compound  symmetry  case  method  remark  result
YAl$_{7}$N$_{8}$  Cm  antisite Al on the N sublattice  ML-HSE06 hybrid DFT  further charges may be stable  transition level above valence band (+1/0) 2.75 eV
BaBeCl$_{4}$  P3m1  (0001) facet  ML-r2SCAN+rVV10  -  surface energy 0.21 J/m²
Al$_{0.3125}$In$_{0.6875}$As–Al$_{0.25}$In$_{0.75}$As heterointerface on In$_{0.875}$Al$_{0.125}$As(001)  -  -  ML-HSE06 with spin–orbit coupling  this method failed a lab check  electron barrier from the first layer into the second -0.07 eV
CaIrBi  Pnma  -  ML-DFT (PBEsol)  -  predicted band gap 0.00 eV
Hg$_{0.0625}$Zn$_{0.9375}$Se$_{0.75}$Te$_{0.25}$–Al$_{0.75}$Ga$_{0.25}$As$_{0.625}$P$_{0.375}$ heterointerface on GaAs(001)  -  -  ML-HSE06 with spin–orbit coupling  this method failed a lab check  hole barrier from the first layer into the second 0.11 eV
CaAs2O6  C2/c  -  ML-r2SCAN meta-GGA  -  energy of formation -1.83 eV per atom
rock salt CeAs  -  (110) facet  ML-r2SCAN+rVV10  -  work function 3.13 eV
Zr3DyPd8Sn4  Pm-3m  (321) slab  ML-RPBE  -  adsorption energy of O by RPBE -1.50 eV
Ru$_{3}$GaCr$_{8}$  P-6m2  -  ML-DFT (PBEsol)  -  predicted band gap 0.00 eV
Ca$_{2}$RuTiO$_{6}$  C2/m  Ti and Ru on each other's sites, charge: 0  ML-r2SCAN meta-GGA  -  energy to exchange two nearby atoms -0.04 eV
AlP  F-43m  O at the P position  ML-HSE06 hybrid DFT  further charges may be stable  transition level above valence band (+1/0) 1.45 eV
1L-ZrNCl on an Os (10-10) electrode  -  -  ML-r2SCAN+rVV10  -  unrelaxed work of separation 0.46 J/m²
Ca$_{0.5}$Pb$_{0.5}$Zr$_{0.75}$Ti$_{0.25}$O$_{3}$–Pb$_{0.5}$Ba$_{0.5}$SnO$_{3}$ heterointerface on Ba$_{0.5}$Sr$_{0.5}$ZrO$_{3}$(001)  -  -  an ML model of a dielectric-dependent hybrid with spin–orbit coupling  this method failed a lab check  hole barrier from the first layer into the second 0.99 eV
Ag2CdSiS2Se2  C2  Se on S's site, in the growth that favours it most  ML-r2SCAN+rVV10 with HSE06 band edges  further charges may be stable  formation energy with Fermi level in mid gap -0.05 eV
Ca$_{4}$HfN$_{4}$  P2$_{1}$/c  antisite Hf on the N sublattice  ML-r2SCAN with HSE06 band edges  further charges may be stable  transition level above valence band (+1/0) 1.85 eV
Zn0.1875Cd0.8125Se/In0.625Ga0.375P on InP(001)  -  -  ML-HSE06 with spin–orbit coupling  this method failed a lab check  hole barrier from the first layer into the second -0.41 eV